Estimates, from a fitted model

Reminder to self: ML-estimated transverse acoustic velocity of the samarium yttrium silver telluride Sm4Y3Ag3Te12 = 1500 m/s.